Surrogate-model predictions

C2/c GdNbO4(010) on I4/mmm Ba2ZnN2(101) by ML-estimated r2SCAN+rVV10 => work of separation W_sep 0.5 J m-2
trigonal TiS₂(0001)/orthorhombic PdS₂(001) stack by ML-estimated r2SCAN+rVV10 => work of separation W_sep 0.32 J m-2
tetragonal Ni₂B(101)/tetragonal BaTiO₃(100) stack by ML-estimated r2SCAN+rVV10 (remark: this method failed a lab check: work of separation) => work of separation W_sep 1.84 J m-2
Ccce AuSn4(010) on Pm-3m LaMg(100) by ML-estimated r2SCAN+rVV10 => work of separation W_sep 2.55 J m-2